Estimates from a network trained on simulations for real and hypothetical materials:

Crystal	Space group	Functional	Highest phonon frequency [cm-1]
BaZrGe$_{2}$O$_{7}$	C2	ML-DFT (r2SCAN)	902
NaTa$_{3}$O$_{8}$	Ibam	ML-DFT (r2SCAN)	906
Cu$_{2}$AlBSe$_{4}$	I$\bar{4}$	ML-DFT (r2SCAN)	563
CoTiTeO$_{6}$	P$\bar{3}$1c	ML-r²SCAN+U	737
SiRu$_{3}$	P$\bar{6}$m2	ML-DFT (r2SCAN)	378
Mg$_{8}$SnO$_{6}$	R$\bar{3}$	ML-DFT (r2SCAN)	626
Ag$_{2}$AlF$_{5}$	Immm	ML-DFT (r2SCAN)	697
Zr$_{4}$Ta$_{3}$NbGe$_{4}$	P4mm	ML-DFT (r2SCAN)	274
BaNiAs$_{4}$O$_{12}$	C2/c	ML-r²SCAN+U	960
O7H6N2Au	P21/m	ML-r²SCAN+rVV10	3683
Rb$_{3}$MnF$_{7}$	P4/mbm	ML-r²SCAN+U	662
YCoB$_{5}$O$_{10}$	P$\bar{1}$	ML-r²SCAN+U	1550
As2Na3NdS8	C2/c	ML-r²SCAN+rVV10	461
Ca$_{2}$InTaO$_{6}$	Fm$\bar{3}$m	ML-DFT (r2SCAN)	873
BaFe$_{2}$(SeO$_{3}$)$_{4}$	P2/m	ML-r²SCAN+U	866
K$_{2}$BaGe$_{3}$O$_{9}$	P6$_{3}$/m	ML-DFT (r2SCAN)	944